Estimated by a model fitted to DFT

Formula & Theory & Remark & Result \\
\hline
Pnma YScO$_3$(100) covered by I4/mmm Y$_2$BiO$_2$(001) & surrogate r²SCAN+rVV10 & this method failed a lab check: work of separation & work per unit area to separate the interface into two free surfaces 1.7 J/m² \\
P$\bar{3}$m1 SnSe$_2$(0001) covered by R$\bar{3}$m Ba$_3$V$_2$O$_8$(0001) & surrogate r²SCAN+rVV10 & - & work per unit area to separate the interface into two free surfaces 0.3 J/m² \\
Pnma CaH$_2$(011) covered by Pm$\bar{3}$m PrMg(100) & surrogate r²SCAN+rVV10 & this method failed a lab check: work of separation & work per unit area to separate the interface into two free surfaces 1.1 J/m² \\
P$\bar{6}$2m TaN(11$\bar{2}$0) covered by Pm$\bar{3}$m RuAl(100) & surrogate r²SCAN+rVV10 & - & work per unit area to separate the interface into two free surfaces 4.9 J/m² \\
Pd(001)/lithium metasilicate-type Li$_2$SiO$_3$(100) & surrogate r²SCAN+rVV10 & this method failed a lab check: a work of adhesion's change between two substrates & reversible work per unit area to separate the interface into two free surfaces 0.7 J/m² \\
Fm$\bar{3}$m NbN(100) covered by Pa$\bar{3}$ PdAs$_2$(100) & surrogate r²SCAN+rVV10 & - & work per unit area to separate the interface into two free surfaces 1.7 J/m² \\
Fm$\bar{3}$m PrN(100) covered by P$\bar{6}$m2 NbN(10$\bar{1}$0) & surrogate r²SCAN+rVV10 & this method failed a lab check: work of separation & work per unit area to separate the interface into two free surfaces 1.4 J/m² \\
Sr(111)/BaO-terminated cubic perovskite-type BaZrO$_3$(001) & surrogate r²SCAN+rVV10 & this method failed a lab check: a work of adhesion's change between two substrates & reversible work per unit area to separate the interface into two free surfaces 0.6 J/m² \\
Fm$\bar{3}$m NdS(100) covered by Pm$\bar{3}$m ThRh$_3$(111) & surrogate r²SCAN+rVV10 & - & work per unit area to separate the interface into two free surfaces 2.2 J/m² \\
P$\bar{6}$m2 MoP(0001) covered by I4/mcm TiSb$_2$(110) & surrogate r²SCAN+rVV10 & - & work per unit area to separate the interface into two free surfaces 3.8 J/m² \\
Hf(0001)/BaO-terminated cubic perovskite-type BaZrO$_3$(001) & surrogate r²SCAN+rVV10 & this method failed a lab check: a work of adhesion's change between two substrates & reversible work per unit area to separate the interface into two free surfaces 1.2 J/m² \\
P63/mmc Ta2GaC(0001) on I41/amd YSi2(103) & surrogate r²SCAN+rVV10 & - & work per unit area to separate the interface into two free surfaces 3.8 J/m² \\
Pm$\bar{3}$m BaMoO$_3$(110) covered by Pm$\bar{3}$m Ti$_3$AlN(110) & surrogate r²SCAN+rVV10 & - & work per unit area to separate the interface into two free surfaces 3.3 J/m² \\
P6/mmm ThNi2(0001) on Cmcm ZrSi(001) & surrogate r²SCAN+rVV10 & - & work per unit area to separate the interface into two free surfaces 4.1 J/m² \\
Cmcm HfTe$_5$(010) covered by P6/mmm VB$_2$(10$\bar{1}$1) & surrogate r²SCAN+rVV10 & - & work per unit area to separate the interface into two free surfaces 0.7 J/m² \\
Fm$\bar{3}$m PbTe(111) covered by Fddd RuAl$_2$(001) & surrogate r²SCAN+rVV10 & - & work per unit area to separate the interface into two free surfaces 1 J/m² \\
Pm$\bar{3}$m LuMg(111) covered by Fm$\bar{3}$m Al(100) & surrogate r²SCAN+rVV10 & - & work per unit area to separate the interface into two free surfaces 2.2 J/m² \\
P6$_3$mc ZnO(10$\bar{1}$0) covered by P2/c GdTaO$_4$(001) & surrogate r²SCAN+rVV10 & - & work per unit area to separate the interface into two free surfaces 1.6 J/m² \\
I4/mmm WSi$_2$(001) covered by Pm$\bar{3}$n V$_3$Ge(100) & surrogate r²SCAN+rVV10 & - & work per unit area to separate the interface into two free surfaces 4.4 J/m² \\
P4/mbm Mo$_3$B$_2$(100) covered by Fm$\bar{3}$m TbAs(100) & surrogate r²SCAN+rVV10 & - & work per unit area to separate the interface into two free surfaces 2.5 J/m² \\
Fd-3m TiW(111) [bcc (111)] on R-3c Fe2O3(0001) & surrogate r²SCAN+rVV10 & this method failed a lab check: work of separation & work per unit area to separate the interface into two free surfaces 4.2 J/m² \\
P6$_3$/mmc AuSn(10$\bar{1}$1) covered by P4$_1$32 Nb$_3$Al$_2$C(110) & surrogate r²SCAN+rVV10 & - & work per unit area to separate the interface into two free surfaces 2.7 J/m² \\
R$\bar{3}$c TeO$_3$(01$\bar{1}$2) covered by P4/mmm CoPt(100) & surrogate r²SCAN+rVV10 & this method failed a lab check: work of separation & work per unit area to separate the interface into two free surfaces 3.2 J/m² \\
Fd$\bar{3}$m YNi$_2$(111) covered by Fm$\bar{3}$m Pt(100) & surrogate r²SCAN+rVV10 & - & work per unit area to separate the interface into two free surfaces 4.7 J/m² \\
R$\bar{3}$m KLuS$_2$(10$\bar{1}$4) covered by Fm$\bar{3}$m VN(100) & surrogate r²SCAN+rVV10 & this method failed a lab check: work of separation & work per unit area to separate the interface into two free surfaces 0.7 J/m² \\
P6$_3$/mmc WSe$_2$(0001) covered by R$\bar{3}$m Sb(0001) & surrogate r²SCAN+rVV10 & this method failed a lab check: work of separation & work per unit area to separate the interface into two free surfaces 0.3 J/m² \\
P4/nmm BaHfN$_2$(001) covered by F$\bar{4}$3m GaAs(110) & surrogate r²SCAN+rVV10 & - & work per unit area to separate the interface into two free surfaces 0.5 J/m² \\
I4/mmm MoSi$_2$(001) covered by P4/mmm NbIr(100) & surrogate r²SCAN+rVV10 & - & work per unit area to separate the interface into two free surfaces 4.8 J/m² \\
Fm$\bar{3}$m BaSe(100) covered by Fm$\bar{3}$m LiCl(100) & surrogate r²SCAN+rVV10 & - & work per unit area to separate the interface into two free surfaces 0.3 J/m² \\
Hf(0001)/CuAl2-type Ni$_2$B(112) & surrogate r²SCAN+rVV10 & this method has passed no lab check, and failed one on pairs that react & reversible work per unit area to separate the interface into two free surfaces 5 J/m² \\
Fm$\bar{3}$m Rh$_2$P(111) covered by Fm$\bar{3}$m PaN(111) & surrogate r²SCAN+rVV10 & - & work per unit area to separate the interface into two free surfaces 4.2 J/m² \\
F$\bar{4}$3m AlAs(100) covered by Cmc2$_1$ Mg$_2$PN$_3$(100) & surrogate r²SCAN+rVV10 & - & work per unit area to separate the interface into two free surfaces 1.3 J/m² \\